Estimated by a model fitted to DFT

Task: estimate the ML-predicted HSE06 result for migration of interstitial arsenic in ZnSe (F-43m) (zinc-blende, charge -1).
Answer: migration barrier 0.74 eV

Q: What does ML-predicted HSE06 give for one F atom in place of a host Si atom as a nearest neighbour of the N interstitial in 3C-SiC (F-43m)?
A: The binding energy (positive if they attract) (F_Si(+1) + N_i(+1) → F_Si–N_i(+2)) is 2.99 eV.

Task: estimate the ML-predicted HSE06 result for Ca on Si's site next to Zr on Si's site in α-quartz SiO2.
Answer: binding energy evaluated at the valence band's top 0.64 eV

Task: estimate the ML-predicted HSE06 result for a nearest-neighbor pair of a vacant Hf site and Ni on the Hf site in monoclinic HfO2 (P21/c) (remark: shallow levels aren't counted).
Answer: distance of the -3/-4 level below the conduction band 3.28 eV